Machine-learning estimates for real and hypothetical materials:

Zr3Ge (P-4m2), Zr migration by the interstitial mechanism, path: the easiest by ML-r2SCAN on a learned potential's paths → migration barrier 0.27 eV
InRhP (Pnma), P migration by the interstitial mechanism, path: the easiest by ML-r2SCAN on a learned potential's paths → migration barrier 0.75 eV
Chevrel-phase Mo<sub>3</sub>S<sub>4</sub>, S diffusion via vacancies, path: the easiest by ML-r2SCAN on a learned potential's paths → migration barrier 1.43 eV
InScO<sub>3</sub> (No. 124), In diffusion via vacancies, ion charge: 3, path: the easiest by ML-r2SCAN on a learned potential's paths → migration barrier 1.84 eV
Sr<sub>2</sub>YbReO<sub>6</sub> (No. 225), O<sub>i</sub> diffusion, path: the easiest by ML-r2SCAN on a learned potential's paths → migration barrier 0.56 eV
Hf<sub>2</sub>SiN<sub>4</sub> (No. 74), Hf<sub>i</sub> diffusion, ion charge: 2, path: the easiest by ML-HSE06 on a learned potential's paths → migration barrier 1.49 eV
MoIr<sub>3</sub> (No. 187), Ir diffusion via vacancies, path: the easiest by ML-r2SCAN on a learned potential's paths → migration barrier 2.48 eV
YAlSe<sub>3</sub> (No. 62), Y diffusion via vacancies, ion charge: 3, path: the easiest by ML-r2SCAN on a learned potential's paths → migration barrier 1.56 eV